README: all listed values are machine-learned estimates of what the stated method would give and should not be cited as calculations or measurements. Some random noise has been added.

[ML-HSE06] The binding energy (separated minus paired, all defects neutral) for Zn occupying one Si site next to Ni at an interstitial site in SiGe is 1.6 eV.
The ML-r2SCAN+rVV10 result for the interfacial work of separation (both surfaces relaxed, impurity retained by the one that binds it more strongly) of a film of Cu(111) on LaScO3(100) (orthorhombic perovskite structure) with 8.0 atoms/nm² of O at the interface (remark: this method failed a lab check: a work of adhesion's change between two substrates) is about 1.46 J/m2.
We report the ML-HSE06 binding energy (neutral pair relative to its separate neutral parts, positive if bound) for InP (F-43m) containing a single W interstitial and a single Ga atom replacing In as nearest neighbours as about 0.5 eV.
Modelling the nearest-neighbour pair of an extra Co atom between lattice sites and one C atom in place of a host O atom in SrTiO3 with ML-HSE06, one finds that the neutral binding energy (referenced to the two isolated neutral defects, positive if pairing is favoured) is about 3.24 eV.
What does ML-r2SCAN give for the segregation energy (best interface site versus semiconductor bulk, negative values favour pile-up) of the Nb interstitial where LaGe (relaxed from COD 7222537) meets Si(111) (remark: an idealized interface)? -1.6 eV.
Next is C at a site normally held by Si sitting between the V3Si film and the SiGe(001) surface (remark: an idealized interface), where ML-r2SCAN puts the dopant segregation energy at -1.8 eV.
For the Al monovacancy with Pt substituting for Al as its nearest neighbour in AlN (P63mc), the association energy (energy released on pairing, with all species neutral) at the ML-HSE06 level of theory is 1.78 eV.
Evaluating the segregation energy for an extra Na atom between lattice sites sitting between the Ti film and the Si(001) surface (remark: an idealized interface) with ML-r2SCAN gives about -2.3 eV.
Going by ML-HSE06, the binding energy (cost of moving the two defects far apart, all species neutral) for substitutional Bi on the S site as a nearest neighbour of one F atom in place of a host S atom in bulk 2H-MoS2 should be 0.9 eV.
The defect binding energy (pair and separate parts all uncharged, positive means bound) for interstitial Nb as a nearest neighbour of an interstitial W atom in cubic BN, according to ML-HSE06, is about 3.63 eV.
Next is the Zn2V complex in Si (Fd-3m) (remark: all defects neutral), where ML-HSE06 puts the cumulative binding energy at 3.9 eV.
In the case of amorphous Y0.8Al0.2O1.5 on Si(001) with an extra Sc atom between lattice sites at the interface (remark: an idealized interface; a learned potential made the glass), the minimum segregation energy (interface minus semiconductor interior, at the most favourable site) from ML-r2SCAN is about -3.7 eV.
If ML-HSE06 is used for the dopant-decorated vacancy InMg3V in Si, the resulting cluster binding energy (isolated neutral vacancy and dopants minus the neutral cluster) is 6.7 eV.
The entry for Sb(0001) deposited over B at a dose of 8.3e14 cm^-2 on PdCoO2(01-12) (delafossite structure) (remark: this method has passed no lab check, and failed one on pairs that react) records the ML-r2SCAN+rVV10 interfacial work of separation as about 0.7 J/m².
Entry for the 1NN complex of Mo substituting for Ge with a vacancy left by a missing O atom in GeO2 (P42/mnm): ML-HSE06 complex binding energy (sum of the two neutral formation energies minus that of the neutral pair) = 0.9 eV.
In the case of the Ni_i defect added to a cluster of three Al substituted next to a vacancy in germanium, the attachment energy (one extra neutral interstitial joining a neutral cluster, positive if bound) from ML-HSE06 is about 2.3 eV.
